crystal; space group; method; predicted smallest direct gap [eV]
Ag2(NH3)4SO4; P-421c; ML-r²SCAN+rVV10; 3.33
In2Si2Sb2S11; Pbca; ML-HSE; 2.72
Ag18Bi5RhS18; P1; ML-HSE; 1.31
PtWSe4; P3m1; ML-HSE; 1.18
FrBTe2; C2/c; ML-r²SCAN+rVV10; 1.89
Mg4HgSe5; R3m; ML-HSE; 1.77
SiSe; Pnma; ML-r²SCAN+rVV10; 0.56
Mg6CdPb2Se8S3; Imma; ML-r²SCAN; 0.48
Rb2CaH4; I-42d; ML-HSE; 4.65
RbKAg2Li12Si4O16; I4/m; ML-HSE; 4.61
Fr2Ti4O9; C2/m; ML-HSE; 4.77
SrSO4; Pnma; ML-r²SCAN; 7.04